{"formula": "amorphous Ta0.9Si0.1O2.45 on SiGe3", "xc": "ML-r2SCAN with hybrid band edges", "remark": "a learned potential made the glass; this method failed a lab check", "conduction band discontinuity (Ta0.9Si0.1O2.45 relative to SiGe3) [eV]": 1.23}